Machine-learning estimates:

ML-r2SCAN+rVV10 run on R-3m CuCrO2(1-102) on Fm-3m Ag(100) (remark: this method failed a lab check) finished: work of separation (WoS) = 1.18 J/m^2
ML-r2SCAN+rVV10 run on cubic TiN (100) deposited on cubic Cs (100) (remark: this method failed a lab check) finished: work of separation (WoS) = 0.37 J/m^2
ML-r2SCAN+rVV10 run on tetragonal Sn (101) deposited on tetragonal AlGaAs2 (100) [zincblende (110)], coincidence cell 2 (remark: this method failed a lab check) finished: work of separation (WoS) = 0.83 J/m^2
ML-r2SCAN+rVV10 run on tetragonal BaHCl (001) deposited on tetragonal Y2Ge2O7 (001) (remark: this method failed a lab check) finished: work of separation (WoS) = 0.63 J/m^2
ML-r2SCAN+rVV10 run on cubic TmTl (100) deposited on orthorhombic K2S3 (010) (remark: this method failed a lab check) finished: work of separation (WoS) = 3.52 J/m^2
ML-r2SCAN+rVV10 run on tetragonal WB (001) deposited on cubic VIr3 (111), coincidence cell 4 (remark: this method failed a lab check) finished: work of separation (WoS) = 5.42 J/m^2
ML-r2SCAN+rVV10 run on orthorhombic BiNbO4 (010) deposited on orthorhombic CsS (101) (remark: this method failed a lab check) finished: work of separation (WoS) = 0.64 J/m^2
ML-r2SCAN+rVV10 run on cubic YPtSb (100) deposited on cubic Ac (111) (remark: this method failed a lab check) finished: work of separation (WoS) = 2.19 J/m^2
ML-r2SCAN+rVV10 run on cubic ScN (100) deposited on hexagonal NbN (10-10) (remark: this method failed a lab check) finished: work of separation (WoS) = 1.18 J/m^2
ML-r2SCAN+rVV10 run on F-43m GaAs(110) on Fm-3m Cu(111) (remark: this method failed a lab check) finished: work of separation (WoS) = 1.80 J/m^2
ML-r2SCAN+rVV10 run on cubic ZnSe (110) deposited on cubic ScNiSb (110) (remark: this method failed a lab check) finished: work of separation (WoS) = 1.25 J/m^2
ML-r2SCAN+rVV10 run on R-3m Ca2PI(0001) on P-6m2 InSe(0001) (remark: this method failed a lab check) finished: work of separation (WoS) = 0.12 J/m^2
ML-r2SCAN+rVV10 run on hexagonal Zr (0001) deposited on tetragonal AgAlS2 (103) (remark: this method failed a lab check) finished: work of separation (WoS) = 2.69 J/m^2
ML-r2SCAN+rVV10 run on monoclinic La2SiO5 (100) deposited on orthorhombic BaTiO3 (100) (remark: this method failed a lab check) finished: work of separation (WoS) = 1.58 J/m^2
ML-r2SCAN+rVV10 run on cubic AgCl (100) deposited on rhombohedral RbNdS2 (10-11) (remark: this method failed a lab check) finished: work of separation (WoS) = 0.66 J/m^2
ML-r2SCAN+rVV10 run on P-31m BaSb2O6(10-12) on F-43m BN(110) (remark: this method failed a lab check) finished: work of separation (WoS) = 1.44 J/m^2
ML-r2SCAN+rVV10 run on orthorhombic Ni2Si (100) deposited on orthorhombic MgB7 (011) (remark: this method failed a lab check) finished: work of separation (WoS) = 3.52 J/m^2
ML-r2SCAN+rVV10 run on Fm-3m BaTe(100) on Amm2 KNbO3(010) (remark: this method failed a lab check) finished: work of separation (WoS) = 0.54 J/m^2
ML-r2SCAN+rVV10 run on cubic SrF2 (111) deposited on rhombohedral RbYS2 (11-20) (remark: this method failed a lab check) finished: work of separation (WoS) = 0.59 J/m^2
ML-r2SCAN+rVV10 run on Imma Zn2SnO4(101) [spinel (111)] on R-3m MgB9N(0001) (remark: this method failed a lab check) finished: work of separation (WoS) = 2.45 J/m^2
ML-r2SCAN+rVV10 run on orthorhombic BaCl2 (001) deposited on orthorhombic YScO3 (001) (remark: this method failed a lab check) finished: work of separation (WoS) = 0.82 J/m^2
ML-r2SCAN+rVV10 run on cubic CuBr (110) deposited on cubic MnSe (100) (remark: this method failed a lab check) finished: work of separation (WoS) = 0.51 J/m^2
ML-r2SCAN+rVV10 run on tetragonal IrO2 (110) deposited on tetragonal Ca3BN3 (110) (remark: this method failed a lab check) finished: work of separation (WoS) = 2.21 J/m^2
ML-r2SCAN+rVV10 run on hexagonal Ru (0001) deposited on cubic SiGe (110) (remark: this method failed a lab check) finished: work of separation (WoS) = 3.83 J/m^2
ML-r2SCAN+rVV10 run on cubic SrHg (100) deposited on orthorhombic Bi2O2S (021) (remark: this method failed a lab check) finished: work of separation (WoS) = 1.56 J/m^2
ML-r2SCAN+rVV10 run on W (110) [Im-3m] deposited on tetragonal Sr2TiO4 (001) (remark: this method failed a lab check) finished: work of separation (WoS) = 1.36 J/m^2
ML-r2SCAN+rVV10 run on tetragonal LaOCl (001) deposited on orthorhombic CaSnO3 (001) (remark: this method failed a lab check) finished: work of separation (WoS) = 0.77 J/m^2
ML-r2SCAN+rVV10 run on orthorhombic YGe3 (001) deposited on tetragonal Ta2Se (001) (remark: this method failed a lab check) finished: work of separation (WoS) = 0.60 J/m^2
ML-r2SCAN+rVV10 run on cubic ScSb (100) deposited on rhombohedral CuCrO2 (1-102) (remark: this method failed a lab check) finished: work of separation (WoS) = 1.09 J/m^2
ML-r2SCAN+rVV10 run on P63/mmc Na3P(0001) on R3m Sb2TeSe2(0001) (remark: this method failed a lab check) finished: work of separation (WoS) = 0.41 J/m^2
ML-r2SCAN+rVV10 run on cubic RuAl (100) deposited on orthorhombic Ca3AsN (100) (remark: this method failed a lab check) finished: work of separation (WoS) = 2.31 J/m^2
ML-r2SCAN+rVV10 run on orthorhombic RuSb2 (010) deposited on tetragonal Ni3P (100) (remark: this method failed a lab check) finished: work of separation (WoS) = 2.17 J/m^2